Estimates for ideal, clean interfaces

According to estimated r²SCAN+rVV10, tetragonal RuIn3(001) on top of tetragonal AgTaF6(001) has a work of separation of 1.3 J/m².
According to estimated r²SCAN+rVV10, Pm-3m HfRu(110) on Fd-3m Ti2C(110) has a work of separation of 3.7 J/m².